Surrogate-model predictions

formula; space group; case; functional; remark; result
monoclinic HfO2; -; La in place of one Hf atom paired with a F interstitial; surrogate HSE06; shallow levels aren't counted; E(+1/0) − E_VBM 0.41 eV
α-Al2O3; -; nearest-neighbour pair of an extra N atom between lattice sites and S occupying one O site; surrogate HSE06; -; energy gain upon S_O(+2) + N_i(+1) → S_O–N_i(+3) 1.11 eV
tetragonal ZrO2; -; interstitial Co atom with charge +3; estimated r2SCAN; -; kinetic barrier to long-range diffusion 2.79 eV
Hf0.5Zr0.5O2 in hafnia's polar orthorhombic form, with Hf and Zr in alternate (001) planes; -; Mg_Zr-Ti_Hf pair; ML-HSE06; shallow levels aren't counted; 0/-2 level relative to the VBM 1.18 eV
4H-silicon carbide; -; P-on-C substitution paired with a vanadium-on-C substitution; ML-HSE06; -; binding energy (positive if they attract) (P_C(+1) + vanadium_C(+1) → P_C–vanadium_C(+2)) -0.29 eV
diamond cubic Si; Fd-3m; interstitial Na next to interstitial vanadium (V, which isn't a vacancy); ML-estimated HSE; shallow levels aren't counted; transition level above valence band (+2/+1) 0.57 eV
wurtzite GaN; -; hafnium replacing a gallium atom paired with scandium substituting for gallium; surrogate HSE06; -; binding energy with pair and constituents neutral 0.1 eV